# Predictions of a model fitted to DFT for possibly hypothetical materials

tetragonal terbium phosphate, rhodium substituting for oxygen (Rh_O) | ML-r²SCAN with HSE06 band edges (remark: further charges may be stable; 4f levels left out) | (0/-1) charge transition level above the VBM: 4.34 eV
InAsF₆ [R-3m, no. 166] | ML-r²SCAN+rVV10 | effective mass (holes): 1.84 m_e
Cs2AuNbS4 [Fddd], (013) surface | an ML model of the study of adsorption in HSE06+D4 (starting from r²SCAN+rVV10's structures) | hydrogen adsorption energy E_ads at the HSE06-D4 level: 0.80 eV
amorphous Ge–Sb–Te–Se (30 at.% Ge, 12 at.% Sb, 18 at.% Te and 40 at.% Se) | an ML model of a learned potential | mass density ρm: 4.92 g/cm^3
tungsten, Sn at infinite dilution | ML-r2SCAN | heat of solution with respect to the pure elemental solute: 1.84 eV
Ag4Si5O12 [I-4] | ML-r2SCAN | effective mass (holes): 11.3 m_e
IrGa [Pnma, no. 62], one iridium and one gallium atom with their lattice sites swapped, charge: 0 | ML-r2SCAN | antisite pair formation energy (nearby sites): 1.98 eV
aluminum tantalate [I4₁md, no. 109], nickel substituting for tantalum (Ni_Ta) | ML-DD-RSH-CAM (remark: further charges may be stable) | (0/-1) charge transition level above the VBM: 1.47 eV
MnSb₂F₁₂ in bilayer form | ML-r²SCAN+rVV10 (remark: this method failed a lab check) | separation work: 0.279 J m-2
ErCr₃Pd₂(11-21) slab [P6/mmm, no. 191] | ML-r2SCAN | r2SCAN-calculated oxygen adsorption energy ΔE_O: -2.48 eV
In₂AlN₃ [Cmc2₁, no. 36], carbon substituting for nitrogen (C_N) | ML-r²SCAN with HSE06 band edges (remark: further charges may be stable) | (0/-1) charge transition level above the VBM: 1.15 eV
YGa₂S₂ [P6₃mc, no. 186] | ML-r²SCAN+rVV10 | B0: 50.7 GPa
amorphous Si56Al36B8 oxide | ML-r²SCAN+rVV10 (remark: a learned potential made the glass) | energy of formation ΔEf: -2.98 eV/atom
Hf₅TaGe₄ [P4/m, no. 83] | ML-r2SCAN | B0: 154 GPa
CuBe2GaTe4 [I-4], interstitial H | an ML model of the study of a defect (r²SCAN+rVV10, against HSE06's band edges) (remark: further charges may be stable) | defect formation energy at mid-gap under the most favorable growth conditions: 1.89 eV
CaTaTiCr₂Ir₄ [P2₁/m, no. 11] | ML-r2SCAN | predicted electronic band gap: 0.00 eV
BaCu(SO₃)₂ [C2/c, no. 15] | ML-r²SCAN and HSE06 | electronic contribution to the dielectric constant: 2.89
Ca3RuO5 [P21] | ML-r2SCAN | electron band mass: 10.9 m_e
amorphous C88P12 at 1.867 g/cm³ | ML-r²SCAN+rVV10 (remark: a learned potential made the glass) | energy of formation ΔEf: 0.55 eV/atom
Ti₂₀Ir₃N₃O₆ [C2/m, no. 12] | ML-r2SCAN | enthalpy of formation: -1.72 eV/atom
trigonal MgAl₂C₂(10-11) covered by t-HfO₂(100) | ML-r²SCAN+rVV10 with HSE06 band edges | valence band offset (film relative to the substrate): -3.71 eV
K3(TeO3)I [P3] | ML-r²SCAN+rVV10 | enthalpy of formation: -1.64 eV/atom
Li3Tl3SnCl8 [R-3m] | ML-HSE06 | predicted electronic band gap: 3.20 eV
wurtzite-stannite Cu₂CdSiS₄(010) covered by tetragonal AlInAs₂(001) [zincblende (100)] | ML-r²SCAN+rVV10 with HSE06 band edges | valence band offset (film relative to the substrate): 1.15 eV
BaPtS₃ [Pnma, no. 62] | ML-r2SCAN (remark: without LO-TO splitting) | top zone-centre optical mode: 383 cm⁻¹
hexagonal NbN(10-10)/CuAu-I-type MnPt(110) interface | ML-r²SCAN+rVV10 (remark: this method failed a lab check) | interface separation energy: 2.69 J m-2
amorphous SiAlON (29.3 at.% Si, 10.8 at.% Al, 29.9 at.% O and 29.9 at.% N) | ML-r²SCAN with HSE06's shift (remark: a learned potential made the glass; this method failed a lab check) | predicted optical band gap Eg from the Tauc plot: 5.18 eV
cadmium titanate [I4/m, no. 87], oxygen-site vacancy (V_O) | ML-HSE06 (remark: further charges may be stable) | (0/-1) charge transition level above the VBM: 3.80 eV
CePuO₄ [R-3m, no. 166] | ML-r²SCAN+U | B0: 196 GPa
YSe on AlAs(001) | ML-r2SCAN | interfacial energy: 0.03 J m-2
amorphous Ge–As–Te–Se (22 at.% Ge, 46 at.% As, 28 at.% Te and 4 at.% Se) | ML-r²SCAN+D3 (remark: a learned potential made the glass) | per-atom formation energy: 0.08 eV/atom
AlSb/In₀.₆₈₇₅Ga₀.₃₁₂₅As₀.₃₇₅Sb₀.₆₂₅ heterojunction on GaSb(001) | ML-HSE06 with spin–orbit coupling (remark: this method failed a lab check) | valence band offset (first layer relative to the second layer): -0.35 eV